Values estimated by a neural network for known or invented materials (not calculations).

compound & space group & system & functional & remark & result \\
\hline
Sr2PrGe3P6 & Cmcm & Ge and Pr on each other's sites, charge: 0 & ML-r2SCAN & - & energy required to interchange two atoms on nearby lattice sites 2.04 eV \\
La2InSe4Cl & C2/m & (31-1) surface, from the bulk band edges & ML-HSE06 & - & ionization potential 5.80 eV \\
cadmium orthoarsenate & P2_1/c, #14 & N_{O} defect & ML-r2SCAN with HSE06 band edges & further charges may be stable & acceptor ionization energy (0/-) 2.11 eV \\
Ga0.125Al0.875Sb/InSb0.5P0.5, (110) orientation, at the in-plane lattice constant of InAs & - & - & ML-HSE06 + SOC & this method failed a lab check & conduction band lineup (second layer measured from the first layer) -0.79 eV \\